{"compound": "yttrium selenide Y3Se2", "space_group": "I4/mmm", "method": "ML-DFT (r2SCAN)", "electron-phonon resistivity at 300 K [μΩ-cm]": 56}
{"compound": "hafnium titanium nitride HfTi4N6", "space_group": "Cmcm", "method": "ML-DFT-PBEsol", "electron-phonon resistivity at 300 K [μΩ-cm]": 70}
{"compound": "molybdenum gold phosphide MoAu5P4", "space_group": "Cmc2_1", "method": "ML-DFT (r2SCAN)", "electron-phonon resistivity at 300 K [μΩ-cm]": 78}
{"compound": "Ti2GeSi", "space_group": "Amm2", "method": "ML-DFT (r2SCAN)", "electron-phonon resistivity at 300 K [μΩ-cm]": 24.6}
{"compound": "yttrium hafnium nitride Y5HfN4", "space_group": "C2/m", "method": "ML-DFT (r2SCAN)", "electron-phonon resistivity at 300 K [μΩ-cm]": 54}
{"compound": "Sr-Ca-Pb compound Sr2Ca3Pb3", "space_group": "P6_3/mcm", "method": "ML-DFT (r2SCAN)", "electron-phonon resistivity at 300 K [μΩ-cm]": 131}
{"compound": "thulium telluride TmTe2", "space_group": "Pma2", "method": "ML-PBEsol + SOC", "electron-phonon resistivity at 300 K [μΩ-cm]": 37.0}
{"compound": "Hf-Ni compound Hf3Ni5", "space_group": "P-31m", "method": "ML-DFT (r2SCAN)", "electron-phonon resistivity at 300 K [μΩ-cm]": 56}
{"compound": "Ir2AuZn3", "space_group": "P-4m2", "method": "ML-PBEsol + SOC", "electron-phonon resistivity at 300 K [μΩ-cm]": 10.0}
{"compound": "vanadium manganese silicide VMn2Si6", "space_group": "Pmc2_1", "method": "ML-DFT (r2SCAN)", "electron-phonon resistivity at 300 K [μΩ-cm]": 90}
{"compound": "Pt7PdCo7Ga40Ti", "space_group": "Cm", "method": "ML-DFT (r2SCAN)", "electron-phonon resistivity at 300 K [μΩ-cm]": 44.8}
{"compound": "Ca-Pd-Cu compound CaPd2Cu", "space_group": "I4/mmm", "method": "ML-DFT (r2SCAN)", "electron-phonon resistivity at 300 K [μΩ-cm]": 6.4}
{"compound": "InB7As8Rh8", "space_group": "P4/nmm", "method": "ML-DFT-PBEsol", "electron-phonon resistivity at 300 K [μΩ-cm]": 41.1}
{"compound": "Li-Sr compound LiSr2", "space_group": "Pnma", "method": "ML-DFT (r2SCAN)", "electron-phonon resistivity at 300 K [μΩ-cm]": 34.3}
{"compound": "lithium thorium germanide Li3ThGe2", "space_group": "P-3m1", "method": "ML-DFT (r2SCAN)", "electron-phonon resistivity at 300 K [μΩ-cm]": 72}
{"compound": "YNiGeC", "space_group": "P4/nmm", "method": "ML-DFT (r2SCAN)", "electron-phonon resistivity at 300 K [μΩ-cm]": 30.5}
{"compound": "Ag9V3Gd2Rb2S6", "space_group": "P4/nmm", "method": "ML-DFT (r2SCAN)", "electron-phonon resistivity at 300 K [μΩ-cm]": 35.4}
{"compound": "zirconium vanadium beryllium boride ZrVBeB3", "space_group": "Immm", "method": "ML-DFT (r2SCAN)", "electron-phonon resistivity at 300 K [μΩ-cm]": 13.8}
{"compound": "Ta2ZrEr3CN3", "space_group": "P-3m1", "method": "ML-DFT (r2SCAN)", "electron-phonon resistivity at 300 K [μΩ-cm]": 35.5}
{"compound": "Ta2VSe2Te4", "space_group": "R3m", "method": "ML-DFT-PBEsol", "electron-phonon resistivity at 300 K [μΩ-cm]": 159}
{"compound": "CuLa2SbSi2", "space_group": "Fmmm", "method": "ML-DFT (r2SCAN)", "electron-phonon resistivity at 300 K [μΩ-cm]": 59}
{"compound": "lithium gallium nitride Li3GaN", "space_group": "Pm-3m", "method": "ML-DFT-PBEsol", "electron-phonon resistivity at 300 K [μΩ-cm]": 14.5}
{"compound": "Ni6MgAs3P", "space_group": "P-6m2", "method": "ML-PBEsol + SOC", "electron-phonon resistivity at 300 K [μΩ-cm]": 44.3}
{"compound": "Ir-Al compound IrAl3", "space_group": "P6_3/mmc", "method": "ML-DFT (r2SCAN)", "electron-phonon resistivity at 300 K [μΩ-cm]": 31.0}
{"compound": "TiPtCuZn", "space_group": "F-43m", "method": "ML-DFT (r2SCAN)", "electron-phonon resistivity at 300 K [μΩ-cm]": 57}
{"compound": "SrCa3Cu16As8", "space_group": "P4mm", "method": "ML-DFT (r2SCAN)", "electron-phonon resistivity at 300 K [μΩ-cm]": 35.9}
{"compound": "BaC3F", "space_group": "P-3m1", "method": "ML-DFT-PBEsol", "electron-phonon resistivity at 300 K [μΩ-cm]": 11.8}
{"compound": "Be3InN2", "space_group": "Cmmm", "method": "ML-DFT-PBEsol", "electron-phonon resistivity at 300 K [μΩ-cm]": 14.3}
{"compound": "Zn-Ga-Ni-Pt compound Zn5Ga7NiPt3", "space_group": "Cm", "method": "ML-DFT (r2SCAN)", "electron-phonon resistivity at 300 K [μΩ-cm]": 19.2}
{"compound": "Ba3Th2Ge10Pd10", "space_group": "Cm", "method": "ML-DFT-PBEsol", "electron-phonon resistivity at 300 K [μΩ-cm]": 55}
{"compound": "yttrium selenide Y5Se8", "space_group": "C2/m", "method": "ML-DFT (r2SCAN)", "electron-phonon resistivity at 300 K [μΩ-cm]": 96}
{"compound": "Au6Cu8Zn17Zr2Sr3", "space_group": "Pmma", "method": "ML-DFT (r2SCAN)", "electron-phonon resistivity at 300 K [μΩ-cm]": 36.4}